BiPd5Mg6 in #71 by ML-DFT-r2SCAN => B0 83 GPa
AgWP2O8 in #12 by ML-r2SCAN+U => B0 43.9 GPa
Zr3Ba3Si6N4O15 in #129 by ML-DFT-r2SCAN => B0 132 GPa
V4NbAgO12 in #176 by ML-r2SCAN+U => B0 51.6 GPa